Estimates, from a fitted model

ML-estimated band gap [eV]:
rubidium silver yttrium iodide Rb2AgYI6 | 3.19
lutetium bismuth sulfide Lu8Bi2S15 | 1.65
Cs2Cd2Ga4Se5S4 | 2.76
potassium zirconium silver selenide KZrAgSe3 | 1.22
In0.53Ga0.37Al0.09Nd0.01As | 0.92
KSb(AsS3)2 | 2.08
Ag0.94Li0.06IO4 | 2.05
ordered In0.75Ga0.25Sb | 0.25
magnesium cobalt oxide Mg0.01Co0.99O | 3.01
Al0.96In0.04SBr3O2 | 3.48
manganese iron zirconium sulfide Mn0.017Fe0.153ZrS2 | 0.81
AgSn0.59Sb0.41Se2 | 0.81
Sr2GeS4 | 3.11
silver aluminum magnesium sulfide AgAlMg3S5 | 3.65
potassium rubidium thulium chloride KRb2TmCl6 | 6.76
Li0.5Zn0.22Ge1.78Ga0.5N3 | 3.46